Estimates for ideal, clean interfaces

| crystal | functional | remark | work of separation [J/m²] |
|---|---|---|---|
| Ce (111) bonded to N-terminated ε-Fe2N-structured Ta<sub>2</sub>N (0001) | ML-predicted r2SCAN+rVV10 | this method has passed no lab check, and failed one on pairs that react | 3.49 |
| Pnma ZrGe(001) on P63/mmc Nd(0001) | ML-predicted r2SCAN+rVV10 | - | 2.27 |